Properties predicted by machine learning for known or invented materials (not calculations).

- InxGa1−xAs (x = 0.125)/AlAs interface on In0.5625Ga0.4375P(001): ML-HSE06 + spin-orbit coupling (remark: this method failed a lab check) conduction-band edge of AlAs above that of In0.125Ga0.875As 0.29 eV
- CdS1−xSex (x = 0.1875)/Al0.25Ga0.75As0.0625Sb0.9375 interface on In0.25Al0.75As(001): ML-HSE06 + spin-orbit coupling (remark: this method failed a lab check) conduction-band edge of Al0.25Ga0.75As0.0625Sb0.9375 above that of CdS0.8125Se0.1875 0.89 eV
- In0.1875Ga0.8125As0.5625P0.4375/Al0.0625Ga0.9375As0.75P0.25 on GaAs(001): ML-HSE06 + spin-orbit coupling (remark: this method failed a lab check) conduction-band edge of Al0.0625Ga0.9375As0.75P0.25 above that of In0.1875Ga0.8125As0.5625P0.4375 0.11 eV
- Zn0.25Cd0.75S0.8125Se0.1875/MgSe interface on InP(110): ML-HSE06 + spin-orbit coupling (remark: this method failed a lab check) conduction-band edge of MgSe above that of Zn0.25Cd0.75S0.8125Se0.1875 1.14 eV
- In0.125Ga0.875As0.75P0.25/In0.375Ga0.625As0.125P0.875 interface on InP(110): ML-HSE06 + spin-orbit coupling (remark: this method failed a lab check) conduction-band edge of In0.375Ga0.625As0.125P0.875 above that of In0.125Ga0.875As0.75P0.25 0.18 eV
- In0.5Ga0.5P/GaP0.5625Sb0.4375 on GaAs(001): ML-HSE06 + spin-orbit coupling (remark: this method failed a lab check) conduction-band edge of GaP0.5625Sb0.4375 above that of In0.5Ga0.5P 0.19 eV
- AlAs0.8125P0.1875/In0.5625Al0.4375As0.375P0.625 on AlAs0.875P0.125(001): ML-HSE06 + spin-orbit coupling (remark: this method failed a lab check) conduction-band edge of In0.5625Al0.4375As0.375P0.625 above that of AlAs0.8125P0.1875 0.19 eV
- InSb/In0.5Al0.4375Ga0.0625As interface on In0.5625Al0.4375As(001): ML-HSE06 + spin-orbit coupling (remark: this method failed a lab check) conduction-band edge of In0.5Al0.4375Ga0.0625As above that of InSb 0.02 eV
- InxAl1−xAs (x = 0.4375)/GaAs1−xSbx (x = 0.4375) interface on Al0.5Ga0.5Sb(001): ML-HSE06 + spin-orbit coupling (remark: this method failed a lab check) conduction-band edge of GaAs0.5625Sb0.4375 above that of In0.4375Al0.5625As -0.26 eV
- InAs/In0.5625Al0.25Ga0.1875P on AlAs0.9375P0.0625(001): ML-HSE06 + spin-orbit coupling (remark: this method failed a lab check) conduction-band edge of In0.5625Al0.25Ga0.1875P above that of InAs 0.90 eV
- InAs1−xPx (x = 0.75)/Hg0.5Cd0.375Mg0.125S0.5625Te0.4375 interface on InP(001): ML-HSE06 + spin-orbit coupling (remark: this method failed a lab check) conduction-band edge of Hg0.5Cd0.375Mg0.125S0.5625Te0.4375 above that of InAs0.25P0.75 -0.34 eV
- In0.0625Al0.625Ga0.3125As/In0.1875Al0.3125Ga0.5As interface on Al0.875Ga0.125As(001): ML-HSE06 + spin-orbit coupling (remark: this method failed a lab check) conduction-band edge of In0.1875Al0.3125Ga0.5As above that of In0.0625Al0.625Ga0.3125As -0.19 eV
- CdxMg1−xTe (x = 0.625)/Hg0.375Cd0.625S0.3125Te0.6875 interface on CdTe(001): ML-HSE06 + spin-orbit coupling (remark: this method failed a lab check) conduction-band edge of Hg0.375Cd0.625S0.3125Te0.6875 above that of Cd0.625Mg0.375Te -1.06 eV
- Si1−xGex (x = 0.75)/InAs interface on AlAs0.99Sb0.01(110): ML-HSE06 + spin-orbit coupling (remark: this method failed a lab check) conduction-band edge of InAs above that of Si0.25Ge0.75 -0.45 eV
- AlxGa1−xN (x = 0.75)/In0.25Al0.625Ga0.125N interface on GaN(0001): ML-HSE06 + spin-orbit coupling (remark: this method failed a lab check) conduction-band edge of In0.25Al0.625Ga0.125N above that of Al0.75Ga0.25N -0.95 eV
- ZnS0.25Se0.4375Te0.3125/GaAs1−xPx (x = 0.3125) interface on AlAs0.625Sb0.375(001): ML-HSE06 + spin-orbit coupling (remark: this method failed a lab check) conduction-band edge of GaAs0.6875P0.3125 above that of ZnS0.25Se0.4375Te0.3125 -0.21 eV
- InxAl1−xAs (x = 0.75)/In0.4375Al0.4375Ga0.125As0.1875P0.8125 interface on GaAs0.5P0.5(001): ML-HSE06 + spin-orbit coupling (remark: this method failed a lab check) conduction-band edge of In0.4375Al0.4375Ga0.125As0.1875P0.8125 above that of In0.75Al0.25As 0.38 eV
- In0.25Al0.5Ga0.25As0.625Sb0.375/In0.8125Al0.0625Ga0.125As0.375P0.625 interface on GaSb(001): ML-HSE06 + spin-orbit coupling (remark: this method failed a lab check) conduction-band edge of In0.8125Al0.0625Ga0.125As0.375P0.625 above that of In0.25Al0.5Ga0.25As0.625Sb0.375 -0.44 eV
- Si1−xGex (x = 0.78125)/Si1−xSnx (x = 0.03125) interface on Si(001): ML-HSE06 + spin-orbit coupling (remark: this method failed a lab check) conduction-band edge of Si0.96875Sn0.03125 above that of Si0.21875Ge0.78125 -0.29 eV
- Al0.25Ga0.75N/In0.3125Al0.6875N on In0.1875Al0.8125N(0001): ML-HSE06 + spin-orbit coupling (remark: this method failed a lab check) conduction-band edge of In0.3125Al0.6875N above that of Al0.25Ga0.75N -0.46 eV
- In0.3125Ga0.6875As0.0625Sb0.9375/InxGa1−xSb (x = 0.5625) interface on In0.5625Ga0.4375Sb(110): ML-HSE06 + spin-orbit coupling (remark: this method failed a lab check) conduction-band edge of In0.5625Ga0.4375Sb above that of In0.3125Ga0.6875As0.0625Sb0.9375 0.18 eV
- In0.6875Ga0.3125As0.1875P0.8125/Al0.25Ga0.75As0.5P0.5 interface on Al0.9375Ga0.0625As(001): ML-HSE06 + spin-orbit coupling (remark: this method failed a lab check) conduction-band edge of Al0.25Ga0.75As0.5P0.5 above that of In0.6875Ga0.3125As0.1875P0.8125 0.36 eV
- In0.9375Al0.0625As0.5P0.5/InxGa1−xAs (x = 0.5) interface on GaAs(001): ML-HSE06 + spin-orbit coupling (remark: this method failed a lab check) conduction-band edge of In0.5Ga0.5As above that of In0.9375Al0.0625As0.5P0.5 -0.06 eV
- Si1−xGex (x = 0.96875)/HgxZn1−xS (x = 0.3125) interface on Si0.5Ge0.5(001): ML-HSE06 + spin-orbit coupling (remark: this method failed a lab check) conduction-band edge of Hg0.3125Zn0.6875S above that of Si0.03125Ge0.96875 -0.43 eV